# Neural-network predictions for materials that may not exist (not simulated directly)

crystal, symmetry, case, theory, remark, result
NaBF4, "Pnma, No. 62", -, ML-DFT-r2SCAN, -, hole eff. mass 15 mₑ
Zr, "Fd-3m, No. 227", Nb at infinite dilution, ML-DFT-r2SCAN, -, heat of solution with respect to the pure elemental solute 0.6 eV
Cu2FeO3, "Pmmn, No. 59", -, ML-r²SCAN+U, -, electron effective mass 3 mₑ
"SrTiO3/YScO3 heterostructure, pseudomorphic on AgNbO3(001)", -, -, an ML model of a dielectric-dependent hybrid + spin-orbit coupling, this method failed a lab check, conduction band offset Ec(YScO3) − Ec(SrTiO3) 3.1 eV
Cs2HgSiSe4, "Fddd, No. 70", -, ML-DFT-r2SCAN, -, incompressibility 14 GPa
C8H9BrF3NO, "P1, No. 1", -, ML-r²SCAN+rVV10, -, E_f -0.4 eV atom⁻¹
IrSiS, "P21/c, No. 14", iridium monovacancy (V_Ir), ML-r²SCAN with HSE06 band edges, further charges may be stable, charge-state transition level (0/+) referenced to the VBM 0.8 eV
Rh5Sn3(33-1), "C2/c, No. 15", -, ML-DFT-r2SCAN, -, specific surface energy 1.5 J/m²
ZnIrTeO6, "R3, No. 146", absolute temperature 300 K, ML-DFT-r2SCAN, -, kL (no isotope scattering) 8 W m-1 K-1
Re3B on AlGaN2 (10-10), -, -, ML-r²SCAN with HSE06 band edges, this method failed a lab check, Schottky barrier height for electrons 1.7 eV
CuCd2AsSe4, Pmn21, -, ML-r²SCAN+rVV10, -, E_f -0.4 eV atom⁻¹
Sc, "P63/mmc, No. 194", Ir at infinite dilution, ML-DFT-r2SCAN, -, heat of solution with respect to the pure elemental solute -1.4 eV
amorphous Lu2Zr2O7 on SiGe, -, -, ML-r²SCAN with hybrid band edges, a learned potential made the glass; this method failed a lab check, conduction-edge offset (barrier for electrons) 2.0 eV
Nd4Ge3O12, P-1, "(031) surface, from the bulk band edges", ML-DFT-HSE06, 4f levels left out, VBM depth below vacuum 7.4 eV
Li3SiTe3, "C2/c, No. 15", -, ML-DFT-r2SCAN, -, ε_elec from r2SCAN 5.6
Ba12SrCa3BiTe10As3, P-1, -, ML-r²SCAN+rVV10, -, elastic shear modulus 19 GPa